Surrogate-model predictions

Crystal & Functional & Remark & Work of separation [J/m²] \\
\hline
spinel magnesium scandium sulfide (100) deposited on rhombohedral manganese titanate (01-12) & ML-predicted r2SCAN+rVV10 & - & 1.1 \\
tetragonal Zr$_{2}$Ni(110) deposited on marcasite-type nickel diantimonide (101) & ML-predicted r2SCAN+rVV10 & - & 3 \\
cubic iridium triphosphide (100) deposited on cubic copper tantalum selenide (100) & ML-predicted r2SCAN+rVV10 & - & 0.7 \\
orthorhombic CaTi$_{2}$O$_{4}$(001) deposited on hexagonal nickel antimonide (10-11) & ML-predicted r2SCAN+rVV10 & - & 1.8 \\
cubic trimolybdenum silicide (100) deposited on orthorhombic V$_{3}$B$_{4}$(001) & ML-predicted r2SCAN+rVV10 & - & 5.1 \\
interface between rhodium(001) and vanadium pentoxide (001) (shcherbinaite type) & ML-predicted r2SCAN+rVV10 & this method failed a lab check: a work of adhesion's change between two substrates & 1.2 \\
hexagonal BaAg$_{5}$(11-21) deposited on hexagonal chromium aluminum carbide (0001) & ML-predicted r2SCAN+rVV10 & - & 2.6 \\
Pm-3m Ca3PN(110) on P43212 Y2Ge2O7(001) & ML-predicted r2SCAN+rVV10 & - & 1.4 \\
rhombohedral nickel subsulfide (10-11) deposited on cubic LaPd$_{3}$(110) & ML-predicted r2SCAN+rVV10 & - & 2.1 \\
interface between cobalt aluminide (110) and molybdenum disilicide (001) (molybdenum disilicide type) & ML-predicted r2SCAN+rVV10 & this method has passed no lab check, and failed one on pairs that react & 3.8 \\
hexagonal Zr$_{5}$Ge$_{3}$(0001) deposited on hexagonal tungsten disulfide (0001) & ML-predicted r2SCAN+rVV10 & this method failed a lab check: work of separation & 1.3 \\
rhombohedral RbTmS$_{2}$(0001) deposited on hexagonal SrIn$_{2}$P$_{2}$(0001) & ML-predicted r2SCAN+rVV10 & - & 0.3 \\
orthorhombic magnesium silicon nitride (010) deposited on ilmenite-type calcium stannate (0001) & ML-predicted r2SCAN+rVV10 & - & 1.4 \\
bcc lithium(110) deposited on cubic titanium cobalt antimonide (110) & ML-predicted r2SCAN+rVV10 & this method failed a lab check: work of separation & 1.9 \\
hexagonal aluminum diboride (10-12) deposited on tetragonal lanthanum oxytelluride (103) & ML-predicted r2SCAN+rVV10 & this method failed a lab check: work of separation & 1.2 \\
orthorhombic BaPdS$_{2}$(010) deposited on orthorhombic Ba$_{2}$PdF$_{6}$(111) & ML-predicted r2SCAN+rVV10 & - & 1 \\
interface between vanadium(110) and Ta-terminated tantalum nitride (10−11) (tungsten carbide structure) & ML-predicted r2SCAN+rVV10 & this method has passed no lab check, and failed one on pairs that react & 4.7 \\
trigonal platinum disulfide (0001) deposited on rhombohedral SmSI(0001) & ML-predicted r2SCAN+rVV10 & - & 0.2 \\
hexagonal gallium nitride (10-10) deposited on cubic cesium hexachlorostannate (100) & ML-predicted r2SCAN+rVV10 & - & 0.3 \\
tetragonal Y$_{2}$BiO$_{2}$(001) deposited on titanium dioxide (112) (I4$_{1}$/amd) & ML-predicted r2SCAN+rVV10 & this method failed a lab check: work of separation & 2.4 \\
Im-3m K(100) on Pm-3m RuAl(110) & ML-predicted r2SCAN+rVV10 & - & 1.2 \\
cubic V$_{3}$Sb(100) deposited on cubic cesium hexachloroplatinate (100) & ML-predicted r2SCAN+rVV10 & this method failed a lab check: work of separation & 0.5 \\
hafnium oxide (010) (Pbca) deposited on fluorite calcium fluoride (110) & ML-predicted r2SCAN+rVV10 & - & 1.4 \\
Pbcn CaNb2O6(010) on Fm-3m SrO(100) & ML-predicted r2SCAN+rVV10 & - & 1.3 \\
orthorhombic iron diphosphide (101) deposited on tetragonal barium orthostannate (001) & ML-predicted r2SCAN+rVV10 & - & 0.9 \\
hexagonal beryllium(0001) deposited on δ-NbN(100) & ML-predicted r2SCAN+rVV10 & - & 2.2 \\
hexagonal cobalt(10-11) deposited on cubic vanadium nitride (100) & ML-predicted r2SCAN+rVV10 & - & 2.9 \\
R-3 MgTiO3(0001) on P6322 BaAl2O4(0001) & ML-predicted r2SCAN+rVV10 & - & 2.6 \\
tetragonal Ga$_{2}$AsP(100) [zincblende (110)] deposited on cubic SiGe(110) & ML-predicted r2SCAN+rVV10 & - & 2.6 \\
tetragonal AlInP$_{2}$(100) [zincblende (110)] deposited on tetragonal Sr$_{2}$ZnN$_{2}$(001) & ML-predicted r2SCAN+rVV10 & - & 1 \\
fcc aluminum(100) deposited on tetragonal gold(I) iodide (001) & ML-predicted r2SCAN+rVV10 & this method failed a lab check: work of separation & 0.3 \\
cubic niobium-germanium(100) deposited on cubic Pd$_{3}$Sn(100) & ML-predicted r2SCAN+rVV10 & - & 4.4 \\